Predictions of a model fitted to DFT for possibly hypothetical materials.

With ML-r²SCAN, we obtain for Y5Pt10Si16 in F-43m a predicted electronic band gap Eg with SOC included of 0.00 eV.

Calculations on monoclinic C₁₃H₁₀Sb₄ in Cc with ML-HSE yield a predicted electronic band gap Eg with SOC included of 2.41 eV.